Values estimated by a neural network for possibly hypothetical materials:

[ML-r2SCAN meta-GGA] Y3VPt8 (R3m): elastic constant (C13) = 119 GPa
[ML-r2SCAN meta-GGA] PdRh2O4 (P321): magnetic moment = 0.001 μB/atom
[ML-r2SCAN meta-GGA] Ti3NbC4 (Pm-3m): colour CIELAB (L*) = 73.0
[ML-r2SCAN meta-GGA] Ba7Bi2Te4 (P1): electron Frohlich coupling = 1.61